* solid solution of zirconium in nickel at a temperature of 500 K: ML-r2SCAN free energy of solute segregation to grain boundaries -1.15 eV
* solid solution of sodium in rhodium at a temperature of 450 K: ML-r2SCAN free energy of solute segregation to grain boundaries -0.79 eV
* solid solution of hydrogen in gold at a temperature of 650 K: ML-r2SCAN free energy of solute segregation to grain boundaries -0.13 eV
* solid solution of zinc in cobalt at a temperature of 450 K: ML-r2SCAN free energy of solute segregation to grain boundaries -0.16 eV
* solid solution of sodium in iridium at a temperature of 600 K: ML-r2SCAN free energy of solute segregation to grain boundaries -0.93 eV
* solid solution of manganese in tantalum at a temperature of 500 K: ML-r2SCAN free energy of solute segregation to grain boundaries -0.71 eV
* solid solution of thallium in rhodium at a temperature of 800 K: ML-r2SCAN free energy of solute segregation to grain boundaries -0.79 eV
* As in Ru at 750 K: ML-r2SCAN free energy of solute segregation to grain boundaries -0.94 eV
* solid solution of osmium in palladium at a temperature of 600 K: ML-r2SCAN free energy of solute segregation to grain boundaries -0.19 eV
* solid solution of niobium in molybdenum at a temperature of 600 K: ML-r2SCAN free energy of solute segregation to grain boundaries -0.13 eV
* solid solution of manganese in silver at a temperature of 800 K: ML-r2SCAN free energy of solute segregation to grain boundaries -0.01 eV
* solid solution of bismuth in copper at a temperature of 500 K: ML-r2SCAN free energy of solute segregation to grain boundaries -1.04 eV
* solid solution of potassium in silver at a temperature of 600 K: ML-r2SCAN free energy of solute segregation to grain boundaries -0.82 eV
* Sn in Ag at 900 K: ML-r2SCAN free energy of solute segregation to grain boundaries -0.13 eV
* Br in Ta at 600 K: ML-r2SCAN free energy of solute segregation to grain boundaries -1.57 eV
* solid solution of technetium in titanium at a temperature of 600 K: ML-r2SCAN free energy of solute segregation to grain boundaries -0.44 eV